Properties predicted by machine learning

[ML-r2SCAN+rVV10] tetragonal SnTl4I6 (P4/mnc): electron band mass = 0.34 m0
[ML-r2SCAN meta-GGA] Cs2RbNaBe2H8 (P-1): electron band mass = 0.77 m0